At the ML-HSE06 with spin–orbit coupling level, a SiGe (Ge content 40.625%)/Al0.1875Ga0.8125As0.5625P0.4375 heterostructure, pseudomorphic on Ge(110) (remark: this method failed a lab check) shows an electron barrier from Si0.59375Ge0.40625 into Al0.1875Ga0.8125As0.5625P0.4375 of 0.43 eV.
According to ML-HSE06 with spin–orbit coupling, a GaAs/AlPSb (Sb content 68.75%) heterostructure, pseudomorphic on GaAs(001) (remark: this method failed a lab check) has an electron barrier from GaAs into AlP0.3125Sb0.6875 of -0.07 eV.